Ba4FeLa4Mg8Ru3 [Fmmm] by ML-r2SCAN -> plasma frequency 2.1 eV
Ag3Cl8Pd [C222] by ML-r²SCAN+rVV10 -> plasma frequency 1.4 eV
CuMn2PdY [P4/mmm] by ML-r2SCAN -> plasma frequency 3.3 eV
Ca2Au3 [P4/nmm] by ML-r2SCAN -> plasma frequency 4.6 eV
C3HfW2 [P-3m1] by ML-r2SCAN -> intraband plasma energy at the r2SCAN level 4.4 eV
CaGeLaSiTh [P6_3/mmc] by ML-r2SCAN -> intraband plasma energy at the r2SCAN level 1.8 eV
BiTi4Zn [Cmmm] by ML-r2SCAN -> plasma frequency 2.8 eV
Ba2AlGaCo4Ge2 [C2] by ML-r2SCAN -> plasma frequency 1.9 eV
Ba4CaZn [P4/mmm] by ML-r2SCAN -> plasma frequency 2.1 eV
Sr3Mg7Cu2 [Pmm2] by ML-r2SCAN -> plasma frequency 4.2 eV
B3Nb2Pb [Cmmm] by ML-r2SCAN -> plasma frequency 4.5 eV
Al3Co4Si5TaY2 [I4mm] by ML-r2SCAN -> plasma frequency 2.9 eV
BNiRh2 [Pnma] by ML-r²SCAN, from the Fermi surface -> average plasma frequency ω_p 3.2 eV
Ag4Ca5In4 [I4/m] by ML-r2SCAN -> plasma frequency 3.5 eV
MnP4Rh4Si12 [Im-3m] by ML-r2SCAN -> plasma frequency 2.4 eV
Ti5In2Ga [I4/mmm] by ML-r2SCAN -> plasma frequency 2.7 eV